orthorhombic Cs2Cd3TeS3 [Pna21] by ML-r²SCAN+rVV10 -> compression modulus 26.4 GPa
Fr2NaCu2BF10 [P-1] by ML-r²SCAN -> estimated VBM–CBM gap 1.48 eV
bilayer Al2Te3 by ML-r²SCAN+rVV10 (remark: this method failed a lab check) -> work of separation W_sep 0.221 J m⁻²
VTe2 contact to 1L ZrNCl by ML-r²SCAN+rVV10 with HSE06 band edges (remark: this method failed a lab check) -> barrier height Φ_Bn 0.28 eV